crystal & symmetry & method & remark & result \\
\hline
NdAuO & R-3m & ML-r2SCAN meta-GGA & 4f levels left out & predicted smallest valence-to-conduction band separation at the same k-point 1.29 eV \\
tetragonal Mn$_{2}$TiZr & P4/mmm, no. 123 & ML-r2SCAN meta-GGA & - & Fermi-surface rms average of v$_{F}$ 4.10 ×10⁵ m/s \\